Estimated by a model fitted to DFT

Ge, interstitial Te atoms in the 0 charge state, diamond-cubic / ML-predicted HSE06 / migration barrier 1.37 eV